Rough figures, taken from calculations and perturbed at random

Formula & Symmetry & System & Method & Binding energy (positive if they attract) (F_O(+1) + N_O(+3) → F_O–N_O(+4)) [eV] \\
\hline
HfO2 & Pca21 & complex of substitutional F on the O sublattice and N in place of one O atom & approximate HSE06 & 0.47 \\